Properties predicted by machine learning for possibly hypothetical materials (not simulated directly)

compound, space group, case, functional, result
Ga2OF4, P21/c, (101) face, ML-r²SCAN, tensile surface stress τ averaged over in-plane directions 0.69 N/m
TaCuAu, P4/nmm, -, ML-r²SCAN, R at the reflectance dip 51.9 %
NiGe(BO3)2, R-3, -, "ML-PBE0, of the electrons alone, at long wavelengths", index of refraction (n) 1.85
strontium iridium antimonide (SrIrSb), I41md, -, ML-r²SCAN, ε2 at 2 eV excluding the intraband (Drude) term 13.6
intermetallic MoRhAg, Pmmn, -, ML-r²SCAN, average interband contribution to Im(ε) in the 800–2500 nm range 45.4
GaAs0.625P0.375/GaP on GaAs(001), -, -, ML-HSE06 + SOC, estimated band gap of GaAs0.625P0.375 1.62 eV
potassium rubidium lead oxide (K4Rb8Pb3O12), P21/c, -, ML-r2SCAN+rVV10, elastic stiffness constant C11 56 GPa
C19H16BrP, P21, -, ML-r2SCAN+rVV10 shifted to the HSE06 gap, refractive index nc at 589 nm 1.93